Machine-learned estimates follow: all values approximate what the named method would give, and none is a calculation or measurement. Some random noise has been added.

Density functional theory with ML-predicted HSE06 puts the binding energy (positive if they attract) (between neutral defects) for Au on Si's site next to interstitial Sc in zinc-blende SiGe (F-43m, an ordered alloy) at 2.1 eV.
At the ML-predicted r2SCAN level, the relaxed separation work for Pd(111) on S-ended Ti₂SC(0001) (211 MAX type) with Al at 3.2 atoms per nm² trapped beneath the film (remark: not checked against measurements) is 1.5 J m⁻².
The segregation energy (final minus initial energy as the dopant leaves the semiconductor interior for the best interface site) for the WSi₂/Ge(100) heterointerface hosting the Al_i defect (remark: an idealized interface), according to ML-predicted r2SCAN, is about -2.6 eV.
If you need the binding energy (positive if they attract) (between neutral defects) for the Li interstitial complexed with the H interstitial in cubic BAs, ML-predicted HSE06 gives about 1.3 eV.
In the ML-predicted HSE06 description of Cl on O's site next to Te on O's site in wurtzite BeO (P63mc), the pairing energy (energy cost of separating the pair) for neutral pair from neutral constituents is -0.55 eV.
The entry for the Te-on-Ge substitution at the interface that Ge(100) forms with Os (remark: an idealized interface) records the ML-predicted r2SCAN segregation energy (negative when the best interface site is more stable than a site inside the semiconductor) as -1.96 eV.
ML-predicted HSE06 predicts the pair binding energy for neutral defects (positive means attraction) for interstitial Hf next to interstitial W in zinc-blende ZnS (F-43m) to be 2.3 eV.
The table lists the ML-predicted r²SCAN+rVV10 work of separation (relaxed separated slabs minus the joined interface, per unit area, with the impurity on its preferred side) for an interface holding Cl at a coverage of 0.88 ML between Rh(001) and AlF₃(10-10) (rhombohedral trifluoride type) (remark: this method failed a lab check: a work of adhesion's change between two substrates) as about 0.32 J m⁻².
Density functional theory with ML-predicted HSE06 puts the binding energy of the complex (> 0 is attractive) for neutral defects for Al at the Ge position paired with La at the Si position (Al_{Ge}–La_{Si}) in zinc blende Si0.5Ge0.5 (F-43m, an ordered alloy) at about 1.2 eV.
With exchange and correlation described by ML-predicted r2SCAN, the interfacial dopant segregation energy for an interstitial Hf atom at the buried interface of amorphous Hf₀.₆Mg₀.₄O₁.₆-covered Si(100) (remark: an idealized interface; a learned potential made the glass) is about -2.3 eV.
We consider substitutional Ge at the junction of Lu (hcp) and Si(111) (remark: an idealized interface), for which the ML-predicted r2SCAN minimum segregation energy (interface minus semiconductor interior, at the most favourable site) is -0.60 eV.
With the ML-predicted r2SCAN functional, the segregation energy (best interface site versus semiconductor bulk, negative values favour pile-up) for one Fe atom in an interstitial position at the interface between Sc₃Si₅ and Si(100) (remark: an idealized interface) works out to -2.1 eV.
ML-predicted r2SCAN puts the segregation energy (final minus initial energy as the dopant leaves the semiconductor interior for the best interface site) for interstitial Na placed at the TaSi₂ (CrSi2 type)-on-Ge(110) interface (remark: an idealized interface) at -1.9 eV.
